Properties predicted by machine learning for real and hypothetical materials (not calculations).

When SrGa(PO$_4$)$_2$ [C2/m, No. 12] is calculated with ML-DFT-HSE06, the estimated band gap is 0.00 eV.

We ran ML-HSEsol on Ac$_3$OsBr$_3$ [P2$_1$/m, No. 11] and found that its estimated band gap is 0.27 eV.

When TlTaS3 [R-3] is calculated with ML-DFT-HSE06, the estimated band gap is 1.12 eV.

When Mg5Ti2W3F30 [C2/c] is calculated with ML-DFT-HSE06, the estimated band gap is 1.82 eV.